Neural-network predictions for known or invented materials:

the LaSc<sub>x</sub>Y<sub>1−x</sub>O<sub>3</sub> (x = 0.25)/BiSc<sub>x</sub>In<sub>1−x</sub>O<sub>3</sub> (x = 0.25) heterojunction on a (001) KTa<sub>0.25</sub>Nb<sub>0.75</sub>O<sub>3</sub> substrate was studied in an ML model of a dielectric-dependent hybrid + SOC (remark: this method failed a lab check), where its conduction band step from the first layer to the second layer equals -2.24 eV.

Within ML-r2SCAN+rVV10 with HSE06 band edges, monolayer PtSe2 on PtTe (remark: this method failed a lab check) is found to have a barrier height Φ<sub>Bn</sub> of 0.84 eV.